Approximate values from a learned model for possibly hypothetical materials (not simulated directly).

barium metavanadate (space group C2/m, monoclinic), (131) face by an ML model of the study of adsorption in HSE06 (starting from r2SCAN's structures) -> adsorption energy of NH3 by HSE06 -0.8 eV
CrMnAs$_{2}$ (space group P$\bar{3}$m1, trigonal), (10$\bar{1}$4) face by ML-r2SCAN -> surface energy 1.0 J/m²
YNbPd2Se5 (space group P3), neutral Se vacancy, Se-rich by ML-r2SCAN+rVV10 -> formation energy 2.2 eV
La$_{3}$Mg$_{7}$Ru (space group P6$_{3}$/mmc, hexagonal), Mg and La on each other's sites, charge: 0 by ML-r2SCAN -> energy to exchange two nearby atoms 0.8 eV
Fe$_{86}$Ca$_{8}$Si$_{6}$ glass by ML-r2SCAN (remark: a learned potential made the glass) -> formation energy 0.1 eV/atom
MgCd$_{2}$P$_{2}$ (space group P$\bar{3}$m1, trigonal) by ML-r2SCAN -> hole mass 0.5 m_e
bilayer GeS by ML-r2SCAN+rVV10 (remark: this method failed a lab check) -> work of separation 0.46 J/m²
ordered Sn$_{0.4}$Ge$_{0.6}$S$_{2}$ (space group F$\bar{4}$3m, cubic) by ML-r2SCAN -> electronic permittivity 6.2
Lu$_{2}$Ti$_{2}$O$_{7}$(110) [Fd$\bar{3}$m] deposited on AlInAs$_{2}$(100) [P$\bar{4}$m2] [zincblende (110)] by ML-r2SCAN+rVV10 with HSE06 band edges -> valence offset (film less substrate) -3.1 eV
amorphous (GeO$_{2}$)$_{0.45}$(ZrO$_{2}$)$_{0.24}$(TiO$_{2}$)$_{0.17}$(SiO$_{2}$)$_{0.14}$ by ML-r2SCAN+rVV10 (remark: a learned potential made the glass) -> Young's modulus 74 GPa
ScRhPdGa (space group I$\bar{4}$m2, tetragonal), (1110) face by ML-r2SCAN -> work function 3.9 eV
HfS$_{2}$ monolayer/Tl(0001) by ML-r2SCAN+rVV10 -> unrelaxed work of separation 0.6 J/m²
amorphous Ta28Sb72 by ML-r2SCAN+rVV10 (remark: a learned potential made the glass) -> formation energy 0.0 eV/atom
U(GaF$_{4}$)$_{3}$ (space group Fm$\bar{3}$c, cubic) by ML-r2SCAN -> hole mass 35 m_e
Co$_{5}$RhPt$_{2}$ (space group I4mm, tetragonal), (110) face by ML-r2SCAN -> work function 4.8 eV
amorphous Mo5Se37Te58 by ML-r2SCAN with HSE06's shift (remark: a learned potential made the glass; this method failed a lab check) -> predicted Tauc gap 0.6 eV